{"formula": "Ga2AsSb(001) with a SrGe overlayer", "xc": "ML-r2SCAN with HSE06 band edges", "remark": "this method failed a lab check", "barrier height ΦBn [eV]": -0.10}
{"formula": "BeCu on Si(110)", "xc": "ML-r2SCAN with HSE06 band edges", "remark": "this method failed a lab check", "barrier height ΦBn [eV]": 0.50}
{"formula": "CdTe(001) with a Co2B overlayer", "xc": "ML-r2SCAN with HSE06 band edges", "remark": "this method failed a lab check", "barrier height ΦBn [eV]": 0.48}
{"formula": "TaNi3 on AlP(001)", "xc": "ML-r2SCAN with HSE06 band edges", "remark": "this method failed a lab check", "barrier height ΦBn [eV]": 0.75}